Estimates for ideal, clean interfaces

Q: What does ML-predicted r2SCAN+rVV10 give for Ru(0001) on a Co₂Al₉(001) substrate?
A: The work of interfacial separation is 4.7 J/m^2.

Q: What does ML-predicted r2SCAN+rVV10 give for SiGe(110) on a SbI₃(011̄2) substrate?
A: The work of interfacial separation is 0.7 J/m^2.

Q: What does ML-predicted r2SCAN+rVV10 give for Ca₂SnO₄(101) on a RuSi(110) substrate?
A: The work of interfacial separation is 1.7 J/m^2.

Q: What does ML-predicted r2SCAN+rVV10 give for W₂C(101) on a MoSi₂(101) substrate?
A: The work of interfacial separation is 4 J/m^2.

Q: What does ML-predicted r2SCAN+rVV10 give for I4/mcm CoSn2(101) on Fm-3m YP(100)?
A: The work of interfacial separation is 0.8 J/m^2.

Task: estimate the ML-predicted r2SCAN+rVV10 result for a Sr(001) coating on LaInO₃(001) (remark: this method failed a lab check: a work of adhesion's change between two substrates).
Answer: work of separation (WoS) 1.8 J/m^2

Task: estimate the ML-predicted r2SCAN+rVV10 result for NiSb(101̄1) on a cubic TaN(100) substrate.
Answer: work of interfacial separation 2.3 J/m^2

Task: estimate the ML-predicted r2SCAN+rVV10 result for PtSb(101̄0) on a Ti₅Si₄(001) substrate.
Answer: work of interfacial separation 2.7 J/m^2

Task: estimate the ML-predicted r2SCAN+rVV10 result for Mg(101̄0) on an AgTcO₄(101) substrate (remark: this method failed a lab check: work of separation).
Answer: work of interfacial separation 2.8 J/m^2

Q: What does ML-predicted r2SCAN+rVV10 give for Cu(110) on a hexagonal CdSe(112̄0) substrate (remark: this method failed a lab check: work of separation)?
A: The work of interfacial separation is 1.4 J/m^2.

Q: What does ML-predicted r2SCAN+rVV10 give for Ta₅Si₃(110) on a Na₃P(0001) substrate (remark: this method failed a lab check: work of separation)?
A: The work of interfacial separation is 1.8 J/m^2.

Q: What does ML-predicted r2SCAN+rVV10 give for a Sr(001) coating on NaF(001) (remark: this method failed a lab check: a work of adhesion's change between two substrates)?
A: The work of separation (WoS) is 0.3 J/m^2.

Q: What does ML-predicted r2SCAN+rVV10 give for Cu(110) on a Ta₅B₆(111) substrate?
A: The work of interfacial separation is 3.9 J/m^2.

Q: What does ML-predicted r2SCAN+rVV10 give for WN(0001) on a cubic CdSe(110) substrate (remark: this method failed a lab check: work of separation)?
A: The work of interfacial separation is 2.1 J/m^2.

Q: What does ML-predicted r2SCAN+rVV10 give for NbO(100) on a Zr₃Al₃C₅(0001) substrate?
A: The work of interfacial separation is 3.2 J/m^2.

Task: estimate the ML-predicted r2SCAN+rVV10 result for TaC(100) on a LuVO₄(110) substrate (remark: this method failed a lab check: work of separation).
Answer: work of interfacial separation 1.2 J/m^2